Surrogate-model predictions for materials that may not exist.

When monoclinic BiGa2Al(BO3)4 in C2, no. 5 is calculated with ML-r²SCAN (remark: without LO-TO splitting), the top zone-centre optical mode is 1322 cm-1.
We ran ML-r2SCAN+rVV10 on amorphous Ta52Ge11Sb17S20 (at.%) (remark: a learned potential made the glass) and found that its material density is 11.2 g/cm3.
We ran ML-r²SCAN on orthorhombic YSrIn4 in Imm2, no. 44 and found that its estimated E_gap is 0.0 eV.
When monoclinic Sr2CaMoO6 in P2_1/c, no. 14 (at 300 K) is calculated with ML-r²SCAN, the isotopically pure κph is 2.4 W/mK.